Estimates, from a fitted model

Table. ML-estimated volume per atom [Å³ per atom].
TaCa2GeO3F7 | 13.0
monoclinic C7H6InCl3N2 (#9) | 13.9
TlGd2Ge2 | 23
EuMgNi | 23
SI4 | 40
Bi2Sr2Pb2O | 30
GaSc7O12 | 11.7
K0.75Rb0.25Cu4S3 | 18.0
Ba2V4S3O18 | 13.1
Cs3GdSe0.12S2.88O12 | 17.9
CaS2H20N2O14 | 9.1
CaAgF3 | 14.4
triclinic SrBa6H6BrNO3 (#2) | 21
Co4YI | 16.4
CaZnSeF | 18.3
NiCrPr2O7 | 12.4
Fe3K2Te4O10F6 | 15.1
NH4AlTe2O8 | 11.2
ZnTi4Ca3C2N5 | 12.6
Cs2OSe3W | 34
Ba5B3BrO9 | 17.3
Sr2OF1.94H0.06 | 16.8
Sr2YB2O6Cl | 14.5
PtNiCa3O6 | 12.1
Yb2Mn(CrO4)2(TeO3)2 | 11.6
TiKCsF6 | 17.2
AlZnF5 | 11.3
KBr2 | 35
orthorhombic AgLi2As (#20) | 16.2
Yb2BeSe4 | 24
Co12Si7Yb2 | 12.3
EuC12B6 (R-3m) | 10.0